Crystal	Method	ρ_mass [g/cc]
amorphous Ga–Si–Sb–Se (9 at.% Ga, 24 at.% Si, 20 at.% Sb and 47 at.% Se)	an ML model of a learned potential	4.21
amorphous Si–As–Te–S (6 at.% Si, 32 at.% As, 24 at.% Te and 38 at.% S)	an ML model of a learned potential	3.78
amorphous Si51Mg40Cr9 oxide	an ML model of a learned potential	2.63
amorphous Al62As24Ta14 oxide	an ML model of a learned potential	3.99
amorphous Si-Y-Ta-O-N (cation ratio Si:Y:Ta = 61:27:12, N/(N+O) = 0.18)	an ML model of a learned potential	3.99
amorphous Si22Te61S17	an ML model of a learned potential	4.18
amorphous Si-Ta-O-N (cation ratio Si:Ta = 98:2, N/(N+O) = 0.23)	an ML model of a learned potential	2.59
amorphous Ga–Si–S (35 at.% Ga, 47 at.% Si and 18 at.% S)	an ML model of a learned potential	3.77
amorphous Ge–Si–As–S (34 at.% Ge, 19 at.% Si, 21 at.% As and 26 at.% S)	an ML model of a learned potential	3.63
amorphous Se34Ga10S56	an ML model of a learned potential	3.04
amorphous La0.48Al0.34Si0.18Ox	an ML model of a learned potential	4.67
amorphous Si14As12Se74	an ML model of a learned potential	3.69
amorphous Sb80La20 oxynitride with 35% N	an ML model of a learned potential	5.35
amorphous Te0.67Sr0.25Mg0.08Ox	an ML model of a learned potential	4.59
amorphous Ga–Ge–S (21 at.% Ga, 29 at.% Ge and 50 at.% S)	an ML model of a learned potential	3.57
amorphous Bi–Ge–As–Sb (54 at.% Bi, 7 at.% Ge, 35 at.% As and 4 at.% Sb)	an ML model of a learned potential	5.68
amorphous Si58Ta22Mg20 oxide	an ML model of a learned potential	3.62
amorphous La0.58Si0.36Ta0.06Ox	an ML model of a learned potential	5.25
amorphous Si48La35Al17 oxide	an ML model of a learned potential	3.95
amorphous Co47Al45Sr8 oxide	an ML model of a learned potential	3.60
amorphous La54Si38U8 oxynitride with 16% N	an ML model of a learned potential	5.05
amorphous Sc61Sb39 oxynitride with 22% N	an ML model of a learned potential	4.56
amorphous Al56Si31Ta13 oxide	an ML model of a learned potential	3.37
amorphous Si64Al28Y8 oxynitride with 24% N	an ML model of a learned potential	2.86